Task: estimate the ML-r²SCAN+rVV10 result for an In (001) contact to 1L PbI2.
Answer: ideal work of separation (unrelaxed) 0.24 J/m²